Estimates for ideal, clean interfaces

Calculations on the cubic CoAl(111)/trigonal CaMg₂N₂(0001) interface with ML-estimated r2SCAN+rVV10 (remark: this method failed a lab check: work of separation) yield a work of separation of 1.9 J/m². Calculations on the W(110) [Im-3m]/orthorhombic OsSb₂(010) interface with ML-estimated r2SCAN+rVV10 (remark: this method failed a lab check: work of separation) yield a work of separation of 3.19 J/m². Calculations on Fm-3m Th(110) on Cmcm TiSi2(021) with ML-estimated r2SCAN+rVV10 yield a work of separation of 2.88 J/m². With ML-estimated r2SCAN+rVV10, we obtain for the cubic Rh₂P(111)/TaN(10-10) [P-62m] interface a work of separation of 3.34 J/m². With ML-estimated r2SCAN+rVV10, we obtain for the cubic InTe(111)/tetragonal CoGa₃(111) interface a work of separation of 1.35 J/m². Calculations on the tetragonal HfSiS(001)/cubic TiIr₃(100) interface with ML-estimated r2SCAN+rVV10 yield a work of separation of 2.34 J/m². Calculations on the rutile-type RuO₂(110)–Ce(111) interface with ML-estimated r2SCAN+rVV10 (remark: this method has passed no lab check, and failed one on pairs that react) yield a work of separation of 5.13 J/m². Calculations on the cubic Ir(100)/cubic KHgF₃(110) interface with ML-estimated r2SCAN+rVV10 (remark: this method failed a lab check: work of separation) yield a work of separation of 1.88 J/m². Calculations on P-6m2 WC(11-20) on Fm-3m PrH2(111) with ML-estimated r2SCAN+rVV10 yield a work of separation of 2.66 J/m². Calculations on the tetragonal Mo₂N(001)/cubic BeSe(110) interface with ML-estimated r2SCAN+rVV10 (remark: this method failed a lab check: work of separation) yield a work of separation of 1.16 J/m². With ML-estimated r2SCAN+rVV10, we obtain for the cubic GaN(110)/orthorhombic InS(010) interface a work of separation of 1.78 J/m². With ML-estimated r2SCAN+rVV10, we obtain for Fm-3m CaF2(111) on Fm-3m SnTe(100) a work of separation of 0.25 J/m². With ML-estimated r2SCAN+rVV10, we obtain for the trigonal Ni₂In₃(10-10)/hexagonal LaCu₂(10-11) interface a work of separation of 2.43 J/m². With ML-estimated r2SCAN+rVV10, we obtain for the cubic Pd(110)/tetragonal Y₂BiO₂(101) interface a work of separation of 2.42 J/m². With ML-estimated r2SCAN+rVV10, we obtain for the ilmenite-type MgTiO₃(10−14)–V(110) interface (remark: this method failed a lab check: a work of adhesion's change between two substrates) a work of separation of 2.21 J/m². Calculations on the cubic SrTiO₃(100)/cubic SnTe(100) interface with ML-estimated r2SCAN+rVV10 yield a work of separation of 0.58 J/m². Calculations on Fm-3m InTe(111) on Pm-3m ZrIr3(111) with ML-estimated r2SCAN+rVV10 yield a work of separation of 2.48 J/m². With ML-estimated r2SCAN+rVV10, we obtain for F-43m NbRuSb(110) on Cmcm Gd3NbO7(100) a work of separation of 1.65 J/m². With ML-estimated r2SCAN+rVV10, we obtain for I41/amd Sn(110) on P-4m2 AlInAs2(100) [zincblende (110)] (remark: this method failed a lab check: work of separation) a work of separation of 0.87 J/m². With ML-estimated r2SCAN+rVV10, we obtain for P63/mmc Hf(10-10) on Pna21 CdP2(110) (remark: this method failed a lab check: work of separation) a work of separation of 2.46 J/m². Calculations on the hexagonal Nb₂GaC(0001)/tetragonal CdSiAs₂(110) interface with ML-estimated r2SCAN+rVV10 (remark: this method failed a lab check: work of separation) yield a work of separation of 3.14 J/m². With ML-estimated r2SCAN+rVV10, we obtain for the cubic YB₁₂(111)/cubic VRh₃(100) interface a work of separation of 6 J/m². Calculations on the trigonal MgBr₂(0001)/rhombohedral MoS₂(0001) interface with ML-estimated r2SCAN+rVV10 yield a work of separation of 0.25 J/m². With ML-estimated r2SCAN+rVV10, we obtain for the hexagonal Hf(10-10)/orthorhombic Cu₂CdSiS₄(010) interface (remark: this method failed a lab check: work of separation) a work of separation of 2.12 J/m². With ML-estimated r2SCAN+rVV10, we obtain for the cubic VIr₃(110)/monoclinic Ga₂Se₃(010) interface (remark: this method failed a lab check: work of separation) a work of separation of 2.5 J/m². With ML-estimated r2SCAN+rVV10, we obtain for the cubic ThGe(100)/cubic Al(100) interface a work of separation of 1.72 J/m². With ML-estimated r2SCAN+rVV10, we obtain for P4/nmm SrHCl(001) on Pnma Sb2Se3(101) a work of separation of 0.21 J/m². Calculations on the rhombohedral CuGaO₂(01-12)/tetragonal CdSnP₂(100) interface with ML-estimated r2SCAN+rVV10 yield a work of separation of 0.67 J/m². Calculations on R-3m MoB2(10-14) on Fm-3m Cs2GeF6(111) with ML-estimated r2SCAN+rVV10 (remark: this method failed a lab check: work of separation) yield a work of separation of 0.53 J/m². With ML-estimated r2SCAN+rVV10, we obtain for the orthorhombic PtGe(001)/cubic TbTe(100) interface a work of separation of 1.41 J/m². Calculations on Pbcn Mo2C(101) on I-42d AgGaTe2(101) with ML-estimated r2SCAN+rVV10 (remark: this method failed a lab check: work of separation) yield a work of separation of 2.33 J/m². Calculations on the orthorhombic HfSi(110)/cubic GaP(110) interface with ML-estimated r2SCAN+rVV10 (remark: this method failed a lab check: work of separation) yield a work of separation of 1.7 J/m².